The numbers that follow are not calculations or measurements: all are machine-learned estimates of what the specified method would give. Some random noise has been added.

The ML-r²SCAN number for the interfacial segregation energy of the B interstitial at the PdGa (relaxed from COD 8103055)/Si(111) interface (remark: an idealized interface) is about -2.51 eV.
The table lists the ML-r²SCAN solute segregation energy (energy with the dopant at its preferred interface site less that with it in the semiconductor) for interstitial H at the junction of Cu and SiGe(110) (remark: an idealized interface) as about -1.40 eV.
Checked the ML-r²SCAN bulk-to-interface transfer energy (dopant energy at the best interface site minus that in the semiconductor) for Sn on the Si sublattice at the La/Si(111) interface (remark: an idealized interface) and got -0.2 eV.
Turning to P occupying one Si site located at the SiGe(110)/ZrVSi boundary (remark: an idealized interface), the ML-r²SCAN segregation energy per atom (most stable interface position minus a position inside the semiconductor) amounts to -2.3 eV.
What does ML-r²SCAN give for the segregation energy (negative when the best interface site is more stable than a site inside the semiconductor) of the As-on-Si substitution sitting between the Hf5Ge3 (Mn5Si3 type) film and the SiGe(110) surface (remark: an idealized interface)? -1.2 eV.
For a system consisting of C at a site normally held by Si at the junction of Ni5Ga3 and Si(001) (remark: an idealized interface), the ML-r²SCAN segregation energy (final minus initial energy as the dopant leaves the semiconductor interior for the best interface site) is about -0.3 eV.
Note that the ML-r²SCAN interfacial segregation energy (energy at the preferred interface site, taking the semiconductor interior as zero) for the Pd interstitial at the junction of PtPb4 and Ge(111) (remark: an idealized interface) is -1.41 eV.
The ML-r²SCAN result for the segregation energy (negative when the best interface site is more stable than a site inside the semiconductor) of the F_i defect sitting between the CoAl film and the Si(001) surface (remark: an idealized interface) is -2.62 eV.
The ML-r²SCAN data give the interfacial dopant segregation energy for the Au interstitial at the interface that SiGe(001) forms with HfGe (remark: an idealized interface) as -2.6 eV.
Here the best-site segregation energy for the V3Pt (relaxed from COD 1538794)/Si(111) interface with a single Mn interstitial (remark: an idealized interface) is given by ML-r²SCAN as about -1.6 eV.
Note on an extra Cu atom between lattice sites placed at the Ni3Sn4 (relaxed from COD 2106093)-on-Si(001) interface (remark: an idealized interface): best-site segregation energy with ML-r²SCAN is -1.8 eV.
For Al occupying one Si site at the plane of contact between Ni3B and Si(110) (remark: an idealized interface), the ML-r²SCAN bulk-to-interface transfer energy (dopant energy at the best interface site minus that in the semiconductor) is -1.5 eV.
The dopant segregation energy (positive if the dopant prefers the semiconductor interior to every interface site) that ML-r²SCAN assigns to F at an interstitial site sitting between the V3Ge (relaxed from COD 1538974) film and the Ge(110) surface (remark: an idealized interface) is about -1.7 eV.
The entry for the Na_i defect at the plane of contact between HfGe (FeB type) and SiGe(001) (remark: an idealized interface) records the ML-r²SCAN bulk-to-interface transfer energy (dopant energy at the best interface site minus that in the semiconductor) as about -1.7 eV.
What does ML-r²SCAN give for the bulk-to-interface segregation energy of an interface between Ni3Ge and Si(110) containing an interstitial Cu atom (remark: an idealized interface)? about -1.6 eV.
With ML-r²SCAN, the segregation energy for the Pd (fcc)/Si(111) heterointerface hosting an extra Pt atom between lattice sites (remark: an idealized interface) is about -2.05 eV.
